These calculated values have been blurred a little, so none is exact.

Note that the approximate HSE06 hybrid DFT (2+/+) double donor level above the valence band for aluminum substituting for yttrium (Al_Y) in cubic yttrium oxide is about 1.0 eV.
The approximate HSE06 hybrid DFT prediction for the segregation energy from bulk In₀.₅Ga₀.₅As of O replacing As at the interface between In₀.₅Al₀.₅As and the In₀.₅Ga₀.₅As(001) substrate (1.44×10¹⁴/cm²) is -1.0 eV.
Density functional theory with approximate PBE0 puts the metastable (-/2-) double acceptor level above the valence band for an indium–strontium defect pair (In_Hf–Sr_Hf) in monoclinic hafnium oxide (#14) (remark: the host may rearrange around In_Hf–Sr_Hf(-1)) at about 1.95 eV.
Using approximate r2SCAN meta-GGA, we find that the highest transition-state energy among solute hops for migration of the Ni_Ca–Vac_Ca pair in fluorite-type calcium fluoride (#225, 2- charge state, unpaired electrons: 2) is about 1.34 eV.
Applied to the Ru(0001)/SnS monolayer contact (remark: the sheet didn't stay whole), approximate r²SCAN+rVV10 gives the unrelaxed separation energy per unit area as 3.33 J m-2.
System: P on S's site next to Se on S's site in 2H-MoS2 (P63/mmc) (remark: P_S–Se_S(-1) has its parts in two layers); functional: approximate HSE06 hybrid DFT; complex binding energy (neutral defects, positive if bound): 0.32 eV.
For a scandium–vacancy defect pair (Sc_Si–Vac_Si) in 4H-silicon carbide (remark: Sc_Si–v_Si(-3) can rearrange into a lower defect; Sc_Si–v_Si(-4) may not be converged; Sc_Si–v_Si can rearrange into a lower defect), the approximate HSE06 hybrid DFT (3-/4-) transition level above the valence band is about 2.70 eV.
